Machine-learning estimates, not calculations

compound & theory & remark & result \\
\hline
film of La₁₀Si₈O₃(101̄0) on LaRhO₃(110) & surrogate r2SCAN+rVV10 & this method failed a lab check: work of separation & interface separation energy 3.34 J/m² \\
Cu3Au(111) on LaGaO3(010) (orthorhombic perovskite structure) & surrogate r2SCAN+rVV10 & this method failed a lab check: a work of adhesion's change between two substrates & work of interfacial separation per unit area 1.69 J/m² \\
Im-3m W(110) on Ia-3 Y2O3(110) & surrogate r2SCAN+rVV10 & this method failed a lab check: work of separation & interface separation energy 1.63 J/m² \\
film of NiSi(001) on Ca₂Sn(100) & surrogate r2SCAN+rVV10 & this method failed a lab check: work of separation & interface separation energy 2.04 J/m² \\
film of La₂Sn₂O₇(100) on Cs₂SnCl₆(100) & surrogate r2SCAN+rVV10 & - & interface separation energy 0.5 J/m² \\
interface between Be(0001) and IrSi(011) (MnP structure) & surrogate r2SCAN+rVV10 & this method has passed no lab check, and failed one on pairs that react & work of interfacial separation per unit area 2.86 J/m² \\
film of β-Co(110) on Ga₂AsP(112) [zincblende (110)] & surrogate r2SCAN+rVV10 & this method failed a lab check: work of separation & interface separation energy 2.38 J/m² \\
film of MgAu(100) on Th(111) & surrogate r2SCAN+rVV10 & - & interface separation energy 2.75 J/m² \\
P63/mmc Os(0001) on Ibam Ba2ZnAs2(010) & surrogate r2SCAN+rVV10 & this method failed a lab check: work of separation & interface separation energy 1.46 J/m² \\
Pm-3m CuAu3(110) on P63/mmc AuSn(10-11) & surrogate r2SCAN+rVV10 & - & interface separation energy 1.97 J/m² \\
film of RhSi(110) on HgCdTe₂(100) [zincblende (110)] & surrogate r2SCAN+rVV10 & this method failed a lab check: work of separation & interface separation energy 1.06 J/m² \\
Fm-3m NbC(100) on P21/m MoTe2(001) & surrogate r2SCAN+rVV10 & - & interface separation energy 0.83 J/m² \\
film of A15 W(100) on Ag(111) & surrogate r2SCAN+rVV10 & - & interface separation energy 3.26 J/m² \\
R-3c LaCuO3(11-20) on Pm-3m ThTe(110) & surrogate r2SCAN+rVV10 & - & interface separation energy 5.86 J/m² \\
film of Mg₄Ta₂O₉(0001) on BaAgP(0001) & surrogate r2SCAN+rVV10 & - & interface separation energy 0.97 J/m² \\
film of MnF₂(100) on PbTe(100) & surrogate r2SCAN+rVV10 & - & interface separation energy 0.31 J/m² \\